Predictions of a model fitted to DFT for known or invented materials (not simulated directly)

formula  space group  system  theory  work function [eV]
MgTi2NbN4  Cmmm  (041) surface  ML-DFT-r2SCAN  2.68
copper telluride (CuTe3)  Im-3m  (111) face  ML-r2SCAN+rVV10  4.77
scandium niobium silicide (ScNbSi)  P4/nmm  (001) face  ML-DFT-r2SCAN  2.69
(100) Zn2Ru4Mn2Mo2TiSb surface  I4/mmm  -  ML-DFT-r2SCAN  4.46
potassium silver molybdenum sulfide (KAgMo6S6)  Imm2  (110) face  ML-DFT-r2SCAN  3.89
(211) intermetallic Ru3Rh5 surface  Pmm2  -  ML-DFT-r2SCAN  4.95
(11-20) intermetallic AgZn7Pt4 surface  R3m  -  ML-DFT-r2SCAN  4.65
molybdenum germanide (Mo2Ge)  Pnma  (031) face  ML-DFT-r2SCAN  4.50
gadolinium fluoride (GdF)  Cmcm  (010) face  ML-DFT-r2SCAN  2.89
(001) LuLa6Si3Te6 surface  I41/amd  -  ML-DFT-r2SCAN  3.81
Hf2InP  R3m  (01-15) surface  ML-r2SCAN+rVV10  4.02
manganese tantalum telluride (MnTaTe4)  C2/m  (131) face  ML-DFT-r2SCAN  4.90
(111) intermetallic Fe5Sn surface  C2/m  -  ML-DFT-r2SCAN  4.11
AuNa2CdBiO  Cmcm  (001) surface  ML-r2SCAN+rVV10  3.60
zinc aluminum silicide (Zn3Al2Si)  P-62m  (20-21) face  ML-DFT-r2SCAN  4.23
(10-10) intermetallic ZrRhAu surface  P-62m  -  ML-DFT-r2SCAN  4.35